| Crystal | Theory | Remark | ΔEc (insulator relative to the semiconductor) [eV] |
|---|---|---|---|
| Ti₀.₆Ga₀.₄O₁.₁N₀.₄₇ on gallium nitride | ML-r²SCAN with hybrid band edges | a learned potential made the glass; this method failed a lab check | 0.5 |
| Hf₀.₅Zr₀.₅O₁.₄₅N₀.₃₆ on 1L tungsten diselenide | ML-r²SCAN with hybrid band edges | a learned potential made the glass; this method failed a lab check | 1.1 |
| Ta₀.₉Sc₀.₁O₂.₄ on 4H-SiC | ML-r²SCAN with hybrid band edges | a learned potential made the glass; this method failed a lab check | 0.4 |
| Ge₀.₉Al₀.₁O₁.₉₅ on 1L tungsten diselenide | ML-r²SCAN with hybrid band edges | a learned potential made the glass; this method failed a lab check | -0.1 |
| Hf₀.₉Al₀.₁O₁.₉₅ on InGaP₂ | ML-r²SCAN with hybrid band edges | a learned potential made the glass; this method failed a lab check | 2.1 |
| Ti₀.₆Nd₀.₄O₁.₈ on gallium nitride | ML-r²SCAN with hybrid band edges | a learned potential made the glass; this method failed a lab check; 4f levels left out | 1.1 |
| Al₀.₈B₀.₂O₀.₉₁N₀.₃₉ on gallium antimonide | ML-r²SCAN with hybrid band edges | a learned potential made the glass; this method failed a lab check | 2.4 |
| amorphous Sc0.6Al0.4O1.5 on monolayer MoSe2 | ML-r²SCAN with hybrid band edges | a learned potential made the glass; this method failed a lab check | 2.3 |
| Ba₀.₈Hf₀.₂O₁.₂ on gallium nitride | ML-r²SCAN with hybrid band edges | a learned potential made the glass; this method failed a lab check | 1.2 |
| Ga₀.₆Zr₀.₄O₁.₄₆N₀.₁₆ on 4H-SiC | ML-r²SCAN with hybrid band edges | a learned potential made the glass; this method failed a lab check | -0.1 |
| Nb₀.₈P₀.₂O₂.₅ on 1L molybdenum disulfide | ML-r²SCAN with hybrid band edges | a learned potential made the glass; this method failed a lab check | 0.3 |
| Nb₀.₈Hf₀.₂O₂.₄ on InGaSb₂ | ML-r²SCAN with hybrid band edges | a learned potential made the glass; this method failed a lab check | 1.6 |
| amorphous P0.7In0.3O2.2 on 4H-SiC | ML-r²SCAN with hybrid band edges | a learned potential made the glass; this method failed a lab check | 2.0 |
| Sm₀.₇Si₀.₃O₁.₆₅ on germanium | ML-r²SCAN with hybrid band edges | a learned potential made the glass; this method failed a lab check; 4f levels left out | 3.0 |
| P₀.₉Sc₀.₁O₂.₄ on germanium | ML-r²SCAN with hybrid band edges | a learned potential made the glass; this method failed a lab check | 4.8 |
| In₀.₇Hf₀.₃O₁.₆₅ on gallium antimonide | ML-r²SCAN with hybrid band edges | a learned potential made the glass; this method failed a lab check | -0.1 |